Neural-network predictions for known or invented materials:

Ba8Bi15PO48 (P312) was studied in ML-r2SCAN meta-GGA (remark: without LO-TO splitting), where its highest zone-center phonon equals 714 cm-1.

Cr2RbO4 (C2/m) was studied in ML-r2SCAN meta-GGA (remark: without LO-TO splitting), where its highest zone-center phonon equals 694 cm-1.

Within ML-r²SCAN+rVV10, HgSb2H4Br16 (P-1) (remark: without LO-TO splitting) is found to have a highest zone-center phonon of 1591 cm-1.

Li3Ga7N8 (P-1) was studied in ML-r2SCAN meta-GGA (remark: without LO-TO splitting), where its highest zone-center phonon equals 757 cm-1.

Within ML-r2SCAN meta-GGA, RbSr3RhO6 (R-3c) (remark: without LO-TO splitting) is found to have a highest zone-center phonon of 590 cm-1.

VO(AsO4) (Pna21) was studied in ML-r2SCAN meta-GGA (remark: without LO-TO splitting), where its highest zone-center phonon equals 1058 cm-1.

Sr3CaFe2O5S2 (I-4m2) was studied in ML-r2SCAN meta-GGA (remark: without LO-TO splitting), where its highest zone-center phonon equals 675 cm-1.

DyScGa2N4 (P63mc) was studied in ML-r²SCANh (remark: without LO-TO splitting), where its highest zone-center phonon equals 730 cm-1.

Ba2TlUSe6 (P21/c) was studied in ML-r2SCAN meta-GGA (remark: without LO-TO splitting), where its highest zone-center phonon equals 228 cm-1.

Within ML-r2SCAN meta-GGA, Nd3BiO6 (P21/c) (remark: without LO-TO splitting) is found to have a highest zone-center phonon of 563 cm-1.

Within ML-r²SCAN+rVV10, Ba15Ti7Zn3Sn7O46 (P1) (remark: without LO-TO splitting) is found to have a highest zone-center phonon of 774 cm-1.

Al2Te3 (R-3c) was studied in ML-PBE0 (remark: without LO-TO splitting), where its highest zone-center phonon equals 293 cm-1.

Al15Re3Ge5 (P4/nmm) was studied in ML-r2SCAN meta-GGA (remark: without LO-TO splitting), where its highest zone-center phonon equals 441 cm-1.

Fe(TeO3)F (P21/c) was studied in ML-r²SCAN+U (remark: without LO-TO splitting), where its highest zone-center phonon equals 786 cm-1.

Cu3SeF6 (Cmc21) was studied in ML-r²SCAN+rVV10 (remark: without LO-TO splitting), where its highest zone-center phonon equals 558 cm-1.

Ca2HoSbO6 (Pc) was studied in ML-r2SCAN meta-GGA (remark: without LO-TO splitting), where its highest zone-center phonon equals 712 cm-1.